rhombohedral KTlCl3 in R-3 by ML-r2SCAN+rVV10 → VB1–VB2 splitting 1.095 eV
trigonal NaTlTcI6 in P-31c by ML-r2SCAN+rVV10 shifted to the HSE06 gap → Δn at 589 nm 0.153